Compound; Method; Remark; Formation energy [eV/atom]
amorphous molybdenum-titanium-yttrium alloy (53 at.% Mo, 28 at.% Ti and 19 at.% Y); ML-r2SCAN; a learned potential made the glass; 0.24
amorphous iron-cobalt-titanium alloy (54 at.% Fe, 24 at.% Co and 22 at.% Ti); ML-r2SCAN; a learned potential made the glass; -0.01
amorphous cobalt-iron-molybdenum-niobium alloy (45 at.% Co, 33 at.% Fe, 15 at.% Mo and 7 at.% Nb); ML-r2SCAN; a learned potential made the glass; 0.16
a-Zr20Hf14.5O59N6.6; ML-r2SCAN+rVV10; a learned potential made the glass; -3.46
amorphous Ga41Cu39Al20; ML-r2SCAN; a learned potential made the glass; -0.06
amorphous gallium-germanium-sulfur (37 at.% Ga, 46 at.% Ge and 17 at.% S); ML-r2SCAN+rVV10; a learned potential made the glass; -0.09
amorphous iron-hafnium-boron-carbon alloy (53 at.% Fe, 20 at.% Hf, 8 at.% B and 19 at.% C); ML-r2SCAN; a learned potential made the glass; -0.01
a-C:H (19 at.% H, ρ = 2.359 g/cm³); ML-r2SCAN+rVV10; a learned potential made the glass; 0.42